Estimates for ideal, clean interfaces

cubic nickel monoaluminide (110) with a MAX-phase Ti₂GaN(0001) overlayer by ML-estimated r2SCAN+rVV10 -> work of interfacial separation 4.4 J/m^2
tetragonal silver aluminum selenide (110) with a monoclinic lanthanum vanadate (010) overlayer by ML-estimated r2SCAN+rVV10 -> work of interfacial separation 1 J/m^2
rhombohedral RbTmS₂(0001) with a tetragonal tellurium dioxide (110) overlayer by ML-estimated r2SCAN+rVV10 -> work of interfacial separation 0.9 J/m^2
tetragonal tantalum phosphide (001) with a hexagonal niobium nitride (10-11) overlayer by ML-estimated r2SCAN+rVV10 -> work of interfacial separation 4 J/m^2
rhombohedral cesium dichloroiodide (11-20) with a fcc aluminum(100) overlayer by ML-estimated r2SCAN+rVV10 (remark: this method failed a lab check: work of separation) -> work of interfacial separation 0.5 J/m^2
Sc(0001) on LaGaO3(120) (orthorhombic perovskite structure) by ML-estimated r2SCAN+rVV10 (remark: this method failed a lab check: a work of adhesion's change between two substrates) -> work of separation (WoS) 3.1 J/m^2
orthorhombic BaPdS₂(110) with a cubic YNiBi(110) overlayer by ML-estimated r2SCAN+rVV10 -> work of interfacial separation 1.4 J/m^2
cubic carbon(110) with a monoclinic gallium(III) selenide (010) overlayer by ML-estimated r2SCAN+rVV10 -> work of interfacial separation 1.2 J/m^2
orthorhombic Ba₃P₄(010) with a zircon-type calcium chromate (101) overlayer by ML-estimated r2SCAN+rVV10 -> work of interfacial separation 1 J/m^2
1T'-MoTe₂(001) with a tetragonal dicobalt boride (101) overlayer by ML-estimated r2SCAN+rVV10 -> work of interfacial separation 1.2 J/m^2
kagome CoSn(10-10) with a hexagonal ruthenium(10-11) overlayer by ML-estimated r2SCAN+rVV10 -> work of interfacial separation 3.8 J/m^2
Pnma PbBr2(100) on Cmcm MgTi2O5(001) by ML-estimated r2SCAN+rVV10 -> work of interfacial separation 0.3 J/m^2
stannite Cu₂CdGeTe₄(001) with a cubic TiW(110) [bcc (110)] overlayer by ML-estimated r2SCAN+rVV10 (remark: this method failed a lab check: work of separation) -> work of interfacial separation 2.7 J/m^2
cubic aluminum arsenide (110) with a tetragonal Cu₂ZnSiTe₄(110) overlayer by ML-estimated r2SCAN+rVV10 -> work of interfacial separation 0.9 J/m^2
orthorhombic Ta₅B₆(010) with a fcc aluminum(110) overlayer by ML-estimated r2SCAN+rVV10 -> work of interfacial separation 3.2 J/m^2
monoclinic manganese phosphorus trisulfide (001) with a cubic YPd₃(110) overlayer by ML-estimated r2SCAN+rVV10 (remark: this method failed a lab check: work of separation) -> work of interfacial separation 1.3 J/m^2